Approximate values: calculated results with some random noise added.

Estimated binding energy (positive if they attract) (W_Hf(-1) + H_i(-1) + e⁻ → W_Hf–H_i(-3)) for W on Hf's site next to interstitial H in monoclinic HfO2 (P21/c) (remark: some electrons of W_Hf–H_i(-3) may be the host's own) (approximate HSE06): about 0.21 eV.
Q: What is the approximate r2SCAN (VASP, relaxed) segregation energy from the bulk for B in a film-side void at the a-Pt0.50Si0.50/Si interface (sample 3, site 1, neighbors: 2 Pt)? A: about 0.5 eV.
The approximate r²SCAN result for the binding energy (positive if they attract) (N_Si(-1) + C_i(0) → N_Si–C_i(-1)) of N on Si's site next to interstitial C in diamond cubic Si (Fd-3m) is 3.39 eV.
For a pair made of a silicon substitutional on aluminum and a calcium substitutional on aluminum in w-aluminium nitride, the binding energy (positive if they attract) (between neutral defects) at the approximate HSE06 level of theory is 5.6 eV.
The approximate HSE06 number for the shift of the band offsets (GaAs less Ge) of the GaAs/Ge(110) heterojunction with C replacing an interfacial Ge atom (1.46×10¹⁴ per cm²) is about 0.04 eV.
For the energy relative to the main interface site (in place of As, in the first atomic layer of In0.5Al0.5As) for O_As or O_P at the In0.5Al0.5As/InP(001) interface (1.43×10¹⁴ per cm²), the approximate HSE06 value is about 0.0 eV.
The approximate HSE06 value of the binding energy (positive if they attract) (Fermi level at the valence band's top) for a pair made of a missing zinc atom and a silver substitutional on zinc in wurtzite zinc(II) oxide is about 0.32 eV.
Checked the approximate r²SCAN migration barrier (in all three dimensions) for hafnium diffusing interstitially in elemental silicon (Fd-3m, diamond-cubic, charge state 0, unpaired electrons: 2) (remark: If the spin changes on the way, to 0 unpaired electrons, the barrier in HSE06 could be as low as 2.17 eV) and got about 2.16 eV.
If approximate r2SCAN (VASP, relaxed) is used for interstitial As in the amorphous film of an a-Ti0.50(Si,Ge)0.50/Si0.5Ge0.5 contact (site 3, 3 Ti, 3 Ge and 2 Si neighbors, sample 5), the resulting segregation energy from the bulk is about 0.03 eV.
What does approximate PBE0 give for the transition level above valence band (+2/+1) of a pair made of hydrogen at an interstitial site and a tungsten substitutional on hafnium in ordered Hf0.5Zr0.5O2 (Pc, an ordered alloy)? 3.7 eV.
Question: For Fm-3m Ag(111) on Pm-3m SrMg(111), what is the work of separation in approximate r2SCAN+rVV10? Answer: 1.7 J/m².
Question: For LaScO3/Sr0.5Pb0.5Zr0.25Hf0.75O3 on LaScO3(001) (remark: this method failed a lab check: barrier for electrons), what is the electron barrier from the first layer into the second in approximate dielectric-dependent hybrid + spin-orbit coupling? Answer: about -1.13 eV.
For BiOCl/PtTeSe bilayer (remark: this method failed a lab check: barrier for holes), approximate r2SCAN+rVV10 with HSE06 band edges gives the hole barrier from the lower sheet into the upper as 3.0 eV.
Approximate r²SCAN metastable transition level above valence band (0/-1) for a pair made of a silicon substitutional on yttrium and a nitrogen substitutional on oxygen in cubic yttrium(III) oxide (Ia-3): 4.30 eV.
